# Surrogate-model predictions for known or invented materials (not first-principles results)

Compound	Method	Remark	Result
Al<sub>0.0625</sub>In<sub>0.9375</sub>As/AlSb<sub>0.75</sub>P<sub>0.25</sub> interface (substrate: InP(001))	ML-HSE06 with spin–orbit coupling	this method failed a lab check	conduction band offset (AlP<sub>0.25</sub>Sb<sub>0.75</sub> relative to In<sub>0.9375</sub>Al<sub>0.0625</sub>As) 0.9 eV
Si<sub>0.875</sub>Ge<sub>0.03125</sub>Sn<sub>0.09375</sub>/Ge interface (substrate: Si(001))	ML-HSE06 with spin–orbit coupling	this method failed a lab check	conduction band offset (Ge relative to Si<sub>0.875</sub>Ge<sub>0.03125</sub>Sn<sub>0.09375</sub>) 0.4 eV
In<sub>0.1875</sub>Al<sub>0.125</sub>Ga<sub>0.6875</sub>As/Ga<sub>0.125</sub>Al<sub>0.875</sub>As interface (substrate: GaSb(001))	ML-HSE06 with spin–orbit coupling	this method failed a lab check	conduction band offset (Al<sub>0.875</sub>Ga<sub>0.125</sub>As relative to In<sub>0.1875</sub>Al<sub>0.125</sub>Ga<sub>0.6875</sub>As) 0.5 eV
Ga<sub>0.8125</sub>Al<sub>0.1875</sub>N/In<sub>0.1875</sub>Al<sub>0.25</sub>Ga<sub>0.5625</sub>N interface (substrate: ZnO(0001))	ML-HSE06 with spin–orbit coupling	this method failed a lab check	conduction band offset (In<sub>0.1875</sub>Al<sub>0.25</sub>Ga<sub>0.5625</sub>N relative to Al<sub>0.1875</sub>Ga<sub>0.8125</sub>N) -0.4 eV
In<sub>0.25</sub>Al<sub>0.75</sub>As<sub>0.5625</sub>P<sub>0.4375</sub>/InP<sub>0.75</sub>As<sub>0.25</sub> interface (substrate: In<sub>0.375</sub>Al<sub>0.625</sub>As(001))	ML-HSE06 with spin–orbit coupling	this method failed a lab check	conduction band offset (InAs<sub>0.25</sub>P<sub>0.75</sub> relative to In<sub>0.25</sub>Al<sub>0.75</sub>As<sub>0.5625</sub>P<sub>0.4375</sub>) -0.4 eV
Al<sub>0.375</sub>In<sub>0.625</sub>As/GaSb<sub>0.375</sub>As<sub>0.625</sub> interface (substrate: GaAs(001))	ML-HSE06 with spin–orbit coupling	this method failed a lab check	conduction band offset (GaAs<sub>0.625</sub>Sb<sub>0.375</sub> relative to In<sub>0.625</sub>Al<sub>0.375</sub>As) 0.2 eV
GaAs/In<sub>0.125</sub>Ga<sub>0.875</sub>As<sub>0.75</sub>P<sub>0.25</sub> interface (substrate: Hg<sub>0.5</sub>Zn<sub>0.5</sub>S(001))	ML-HSE06 with spin–orbit coupling	this method failed a lab check	conduction band offset (In<sub>0.125</sub>Ga<sub>0.875</sub>As<sub>0.75</sub>P<sub>0.25</sub> relative to GaAs) 0.0 eV
Ga<sub>0.375</sub>In<sub>0.625</sub>As/Ga<sub>0.375</sub>In<sub>0.625</sub>P interface (substrate: InP(001))	ML-HSE06 with spin–orbit coupling	this method failed a lab check	conduction band offset (In<sub>0.625</sub>Ga<sub>0.375</sub>P relative to In<sub>0.625</sub>Ga<sub>0.375</sub>As) 0.5 eV
InAs/In<sub>0.5</sub>Al<sub>0.25</sub>Ga<sub>0.25</sub>As<sub>0.5625</sub>Sb<sub>0.4375</sub> interface (substrate: InP(001))	ML-HSE06 with spin–orbit coupling	this method failed a lab check	conduction band offset (In<sub>0.5</sub>Al<sub>0.25</sub>Ga<sub>0.25</sub>As<sub>0.5625</sub>Sb<sub>0.4375</sub> relative to InAs) 0.7 eV
AlSb<sub>0.5625</sub>As<sub>0.4375</sub>/In<sub>0.25</sub>Ga<sub>0.75</sub>As<sub>0.25</sub>Sb<sub>0.75</sub> interface (substrate: InP(001))	ML-HSE06 with spin–orbit coupling	this method failed a lab check	conduction band offset (In<sub>0.25</sub>Ga<sub>0.75</sub>As<sub>0.25</sub>Sb<sub>0.75</sub> relative to AlAs<sub>0.4375</sub>Sb<sub>0.5625</sub>) -0.3 eV
GaP<sub>0.1875</sub>As<sub>0.8125</sub>/In<sub>0.375</sub>Ga<sub>0.625</sub>As<sub>0.0625</sub>P<sub>0.9375</sub> interface (substrate: GaAs(001))	ML-HSE06 with spin–orbit coupling	this method failed a lab check	conduction band offset (In<sub>0.375</sub>Ga<sub>0.625</sub>As<sub>0.0625</sub>P<sub>0.9375</sub> relative to GaAs<sub>0.8125</sub>P<sub>0.1875</sub>) 0.1 eV
In<sub>0.125</sub>Al<sub>0.6875</sub>Ga<sub>0.1875</sub>N/Al<sub>0.875</sub>In<sub>0.125</sub>N interface (substrate: In<sub>0.125</sub>Ga<sub>0.875</sub>N(0001))	ML-HSE06 with spin–orbit coupling	this method failed a lab check	conduction band offset (In<sub>0.125</sub>Al<sub>0.875</sub>N relative to In<sub>0.125</sub>Al<sub>0.6875</sub>Ga<sub>0.1875</sub>N) 0.2 eV
In0.375Ga0.625As/In0.125Al0.75Ga0.125As on InAs(001)	ML-HSE06 with spin–orbit coupling	this method failed a lab check	conduction band offset (In<sub>0.125</sub>Al<sub>0.75</sub>Ga<sub>0.125</sub>As relative to In<sub>0.375</sub>Ga<sub>0.625</sub>As) 0.8 eV
Ge<sub>0.90625</sub>Si<sub>0.09375</sub>/AlSb<sub>0.25</sub>P<sub>0.75</sub> interface (substrate: Si<sub>0.34375</sub>Ge<sub>0.65625</sub>(001))	ML-HSE06 with spin–orbit coupling	this method failed a lab check	conduction band offset (AlP<sub>0.75</sub>Sb<sub>0.25</sub> relative to Si<sub>0.09375</sub>Ge<sub>0.90625</sub>) -0.4 eV
GaSb/InSb<sub>0.5</sub>P<sub>0.5</sub> interface (substrate: Zn<sub>0.9375</sub>Mg<sub>0.0625</sub>Te(110))	ML-HSE06 with spin–orbit coupling	this method failed a lab check	conduction band offset (InP<sub>0.5</sub>Sb<sub>0.5</sub> relative to GaSb) -0.4 eV
Ga<sub>0.4375</sub>Al<sub>0.5625</sub>P/Ga<sub>0.6875</sub>In<sub>0.3125</sub>As interface (substrate: In<sub>0.9375</sub>Ga<sub>0.0625</sub>P(001))	ML-HSE06 with spin–orbit coupling	this method failed a lab check	conduction band offset (In<sub>0.3125</sub>Ga<sub>0.6875</sub>As relative to Al<sub>0.5625</sub>Ga<sub>0.4375</sub>P) -0.3 eV
In<sub>0.375</sub>Ga<sub>0.625</sub>P<sub>0.25</sub>Sb<sub>0.75</sub>/In<sub>0.4375</sub>Al<sub>0.1875</sub>Ga<sub>0.375</sub>As<sub>0.9375</sub>Sb<sub>0.0625</sub> interface (substrate: Al<sub>0.3125</sub>Ga<sub>0.6875</sub>Sb(001))	ML-HSE06 with spin–orbit coupling	this method failed a lab check	conduction band offset (In<sub>0.4375</sub>Al<sub>0.1875</sub>Ga<sub>0.375</sub>As<sub>0.9375</sub>Sb<sub>0.0625</sub> relative to In<sub>0.375</sub>Ga<sub>0.625</sub>P<sub>0.25</sub>Sb<sub>0.75</sub>) -0.3 eV
Al<sub>0.8125</sub>In<sub>0.1875</sub>As/GaSb<sub>0.5</sub>As<sub>0.5</sub> interface (substrate: InP(001))	ML-HSE06 with spin–orbit coupling	this method failed a lab check	conduction band offset (GaAs<sub>0.5</sub>Sb<sub>0.5</sub> relative to In<sub>0.1875</sub>Al<sub>0.8125</sub>As) -0.3 eV
In<sub>0.0625</sub>Al<sub>0.3125</sub>Ga<sub>0.625</sub>N/GaN interface (substrate: AlN(0001))	ML-HSE06 with spin–orbit coupling	this method failed a lab check	conduction band offset (GaN relative to In<sub>0.0625</sub>Al<sub>0.3125</sub>Ga<sub>0.625</sub>N) -0.1 eV
Ga<sub>0.6875</sub>Al<sub>0.3125</sub>P/MgTe<sub>0.125</sub>S<sub>0.875</sub> interface (substrate: AlAs<sub>0.5625</sub>P<sub>0.4375</sub>(001))	ML-HSE06 with spin–orbit coupling	this method failed a lab check	conduction band offset (MgS<sub>0.875</sub>Te<sub>0.125</sub> relative to Al<sub>0.3125</sub>Ga<sub>0.6875</sub>P) 0.3 eV
AlAs0.6875P0.3125/Al0.125Ga0.875P on GaAs(001)	ML-HSE06 with spin–orbit coupling	this method failed a lab check	conduction band offset (Al<sub>0.125</sub>Ga<sub>0.875</sub>P relative to AlAs<sub>0.6875</sub>P<sub>0.3125</sub>) 0.0 eV
In<sub>0.375</sub>Ga<sub>0.625</sub>As<sub>0.5625</sub>P<sub>0.4375</sub>/Hg<sub>0.375</sub>Zn<sub>0.625</sub>S<sub>0.25</sub>Se<sub>0.75</sub> interface (substrate: GaAs<sub>0.25</sub>Sb<sub>0.75</sub>(001))	ML-HSE06 with spin–orbit coupling	this method failed a lab check	conduction band offset (Hg<sub>0.375</sub>Zn<sub>0.625</sub>S<sub>0.25</sub>Se<sub>0.75</sub> relative to In<sub>0.375</sub>Ga<sub>0.625</sub>As<sub>0.5625</sub>P<sub>0.4375</sub>) -0.2 eV
In<sub>0.8125</sub>Ga<sub>0.1875</sub>As<sub>0.5625</sub>P<sub>0.4375</sub>/GaSb<sub>0.6875</sub>As<sub>0.3125</sub> interface (substrate: In<sub>0.375</sub>Al<sub>0.625</sub>As(001))	ML-HSE06 with spin–orbit coupling	this method failed a lab check	conduction band offset (GaAs<sub>0.3125</sub>Sb<sub>0.6875</sub> relative to In<sub>0.8125</sub>Ga<sub>0.1875</sub>As<sub>0.5625</sub>P<sub>0.4375</sub>) 0.5 eV
Hg0.1875Cd0.8125S/In0.25Ga0.75As on InP(001)	ML-HSE06 with spin–orbit coupling	this method failed a lab check	conduction band offset (In<sub>0.25</sub>Ga<sub>0.75</sub>As relative to Hg<sub>0.1875</sub>Cd<sub>0.8125</sub>S) 0.2 eV